Machine-learned estimates follow: all values approximate what the named method would give, and none is a calculation or measurement. Some random noise has been added.

We consider the Ir(111)/Pt-ended PtCoO2(0001) (delafossite structure) stack with 0.71 ML of F between the layers (remark: this method has passed no lab check, and failed one on pairs that react), for which the estimated r2SCAN+rVV10 work of separation after relaxation is 2.1 J/m2.
Estimated work of adhesion (energy per area to part the interface into relaxed surfaces, leaving the impurity where the energy is lower) for WO3(010) (monoclinic tungsten trioxide structure) coated with Pt(001), with 10.8 B atoms per square nanometre at the boundary (remark: this method failed a lab check: a work of adhesion's change between two substrates) (estimated r2SCAN+rVV10): about 1.3 J/m2.
The estimated r2SCAN+rVV10 prediction for the relaxed separation energy per unit area of the RuAl(110)/TaB(111) (CrB structure) stack with F at a coverage of 0.62 ML between the layers (remark: this method has passed no lab check, and failed one on pairs that react) is about 1.0 J/m².
[estimated r2SCAN+rVV10] The impurity-modified work of separation for Bi(0001) on TaN-ended TaN(10-11) (tungsten carbide structure) with 1.2e15 N atoms per square centimetre trapped beneath the film (remark: this method has passed no lab check, and failed one on pairs that react) is about 0.54 J/m².
Within estimated r2SCAN+rVV10, the work of separation (relaxed, with the impurity staying on whichever surface gives the lower energy) for Cu(001) on fluorite-type CaF2(111) with 0.58 ML of Ti between them (remark: this method failed a lab check: a work of adhesion's change between two substrates) comes to about 1.50 J/m2.
Note that the estimated r2SCAN relaxed interfacial work of separation for rock salt-type VC(001) covered first with Mg at a coverage of 0.44 ML and then with In(101) (remark: not checked against measurements) is 1.0 J/m2.
